| Formula | Method | Remark | Estimated Tauc bandgap Eg [eV] |
|---|---|---|---|
| glassy Sb14Te64Se22 | ML-r2SCAN with HSE06's shift | a learned potential made the glass; this method failed a lab check | 0.59 |
| glassy 64Ta2O5·36La2O3 | ML-r2SCAN with HSE06's shift | a learned potential made the glass; this method failed a lab check | 4.94 |